# Surrogate-model predictions (not calculations)

- GdFeAs₂O₈ (I-4m2, #119): ML-r2SCAN+U and HSE06 largest clamped film e31f 1.0 C/m²
- HgAg₂GeSeS₃ (Cm, #8): ML-DFT (r2SCAN) Young's modulus 41 GPa
- PdHf₂N₂ (C2/m, #12): ML-DFT (r2SCAN) volume 13 Å³ per atom
- Bi₅AgSr₁₂As₃ (P2₁/c, #14): ML-r2SCAN+rVV10 longitudinal sound speed 3.3 km/s
- VTaO₅ (Pbcm, #57): ML-r2SCAN+U shifted to the HSE06 gap refractive index at 589 nm 2.1
- InZnMn₂ (P4/mmm, #123): ML-DFT (r2SCAN) formation energy with spin-orbit coupling -0.1 eV/atom
- La₄As₂O₄S₅ (P1, #1): ML-DFT (r2SCAN) bulk over shear modulus 2.1
- ZnPdTi (P6₃/mmc, #194): ML-DFT (r2SCAN) sunlight absorbed by an opaque piece 38 %
- IrRu₃ (Pm-3n, #223): ML-r2SCAN+rVV10 cohesive energy 6.8 eV/atom
- MnCuCa₂O₃Se (P4/nmm, #129): ML-r2SCAN and PBEsol+U highest polar longitudinal frequency 693 cm-1
- Fe₄SbPd₄S₂ (P-3m1, #164): ML-DFT (r2SCAN) reflectance (550 nm) 49 %
- MnLiCsTe₂ (C2/c, #15): ML-r2SCAN+rVV10 largest atomic moment 4 μB
- MgPtNiZn (I-4m2): ML-DFT (r2SCAN) plasmonic quality −ε1/ε2 at 633 nm 0.5
- Zr₂Sc₇C₆ (P-31m, #162), neutral C vacancy defect: ML-r2SCAN+rVV10 change of the net moment by a vacancy 0.01 μB
- RbSr₃Be₃B₃O₉F₄ (R3m, #160), 300 K: ML-DFT (r2SCAN) median speed (heat carriers) 2.4 km/s
- TaYLa₂O₇ (P2/c, #13): ML-DFT (r2SCAN) estimated least direct gap slope with log volume -0.3 eV